A fitted model's guesses for real and hypothetical materials (not first-principles results).

Calculations on cubic intermetallic ScIn3 (space group Pm-3m) with ML-DFT-r2SCAN yield an energy of formation of -0.38 eV per atom.

Calculations on the (310) surface plane of orthorhombic rubidium telluride (Rb2Te3) (space group Cmc2_1) (from the bulk band edges) with ML-DFT-HSE06 yield an ionization potential of 4.44 eV.

Calculations on a neutral Zn vacancy in Sm16Zn7Sb32OsRu (space group R-3m) (Zn-rich) with ML-r2SCAN+rVV10 yield a defect formation energy of 0.86 eV.

With ML-r2SCAN+rVV10, we obtain for amorphous Ge53Zn33Sn14 oxide (remark: a learned potential made the glass) a formation energy of -1.69 eV/atom.

Calculations on the (0001) surface of SrPd6Bi4 (space group P-6m2) with ML-DFT-r2SCAN yield an adsorption energy of OH by r2SCAN of -0.88 eV.

With ML-DFT-r2SCAN, we obtain for the (10-12) surface plane of hexagonal intermetallic Hf3Pd3Al2 (space group P6_3/mcm) a work function of 4.07 eV.

With ML-r2SCAN+rVV10, we obtain for tetragonal magnesium zinc beryllium telluride (MgZnBe2Te4) (space group P4/nmm) a hole mass of 0.54 m_e.

Calculations on monoclinic lanthanum platinum silicide (La2PtSi2) (space group C2/m) with ML-DFT-r2SCAN yield a bulk modulus of 84 GPa.

Calculations on the CuNbO3(110)/ScPtSb(110) interface with ML-r2SCAN+rVV10 with HSE06 band edges yield a valence offset (film less substrate) of -1.98 eV.

With ML-r2SCAN+U, we obtain for triclinic Co2Ca3Te2O12 (space group P1) a mean electron mass of 13.1 electron masses.

With ML-r2SCAN+rVV10, we obtain for BaSiF6(11-20) deposited on CsCl(100) (remark: this method failed a lab check) a work of separation of 0.33 J/m².

With ML-DFT-r2SCAN, we obtain for monoclinic bismuth vanadium oxide (BiV3O9) (space group C2/c) a mean electron mass of 2.56 electron masses.

Calculations on amorphous Si68Al21Ge11 oxide with ML-r2SCAN+rVV10 (remark: a learned potential made the glass) yield a Young's modulus of 69 GPa.

With ML-DFT-r2SCAN, we obtain for the (30-31) surface plane of hexagonal intermetallic ScMg2Zn6 (space group P6/mmm) a work function of 3.95 eV.

With ML-r2SCAN+rVV10, we obtain for PbF2(111) deposited on RuGa2(010) (remark: this method failed a lab check) a work of separation of 0.81 J/m².

Calculations on vanadium replacing Y in orthorhombic strontium yttrium oxide (SrY2O4) (space group Cmcm) with ML-r2SCAN with HSE06 band edges (remark: further charges may be stable) yield a transition level above valence band (+1/0) of 2.77 eV.

With ML-DFT-r2SCAN, we obtain for tetragonal intermetallic SrAuIn5 (space group P4/mmm) an energy of formation of -0.34 eV per atom.

Calculations on two-layer HgO with ML-r2SCAN+rVV10 (remark: this method failed a lab check) yield a work of separation of 0.451 J/m².

Calculations on TiAl(101) deposited on cubic C(110), fit 2 with ML-r2SCAN+rVV10 (remark: this method failed a lab check) yield a work of separation of 5.18 J/m².

With ML-DFT-r2SCAN, we obtain for Ca5Pd4Cu (space group P4/mmm) an estimated band gap of 0.00 eV.

Calculations on tetragonal intermetallic Ag2CuGa (space group I4/mmm) with ML-DFT-PBEsol yield a bulk modulus of 122 GPa.

With ML-DFT-r2SCAN, we obtain for the (013) surface plane of orthorhombic intermetallic Tm2AlNi2 (space group Immm) a surface energy of 1.50 J/m².

Calculations on the (10-11) surface of Fe2Co4AlSi (space group R-3m) with an ML model of the study of adsorption in HSE06+D4 (starting from r2SCAN's structures) yield an adsorption energy of O by HSE06+D4 of -0.83 eV.

With ML-DFT-r2SCAN, we obtain for tetragonal BaGe2P2 (space group P4_2mc) (T/K = 300) an isotopically pure lattice thermal conductivity of 2.07 W/(m K).